Properties predicted by machine learning (not first-principles results)

ML-r2SCAN+rVV10 predicts that a-La$_{0.53}$Y$_{0.47}$O$_x$N$_y$ (N/(N+O) = 0.2) (remark: a learned potential made the glass) has a Young's modulus of 82 GPa.
ML-r2SCAN+rVV10 predicts that monoclinic C$_{12}$H$_{12}$Br$_2$VN$_4$O$_2$ in C2/c has a mean electron mass of 13 m_e.